{"formula": "Dy7As3Se6", "sg": "P-31m", "case": "S-on-As substitution (S_{As})", "xc": "ML-HSE", "remark": "further charges may be stable; 4f levels left out", "transition level ε(+1/0) measured from the VBM [eV]": 0.96}
{"formula": "calcium zinc oxide (Ca2ZnO3)", "sg": "Imm2", "case": "Cl-on-O substitution (Cl_{O})", "xc": "ML-HSE", "remark": "further charges may be stable", "transition level ε(+1/0) measured from the VBM [eV]": 3.60}
{"formula": "magnesium titanium oxide (MgTiO3)", "sg": "R3c", "case": "Cl-on-O substitution (Cl_{O})", "xc": "ML-HSE", "remark": "further charges may be stable", "transition level ε(+1/0) measured from the VBM [eV]": 4.24}
{"formula": "ZnSiAs2", "sg": "I-42d", "case": "P on Si's site", "xc": "ML-HSE", "remark": "further charges may be stable", "transition level ε(+1/0) measured from the VBM [eV]": 1.32}